# Neural-network predictions for known or invented materials

Crystal & Functional & Remark & Result \\
\hline
amorphous SiO₂/HfO₂ stack with an oxide layer whose cations are 75% tantalum and 25% lanthanum & ML-r²SCAN & a learned potential made the glass; this method failed a lab check; the HfO2 is largely crystalline & threshold shift -0.264 V \\
monolayer Bi2Se3 on Tl(0001) & ML-r2SCAN+rVV10 with HSE06 band edges & this method failed a lab check & electron barrier -0.89 eV \\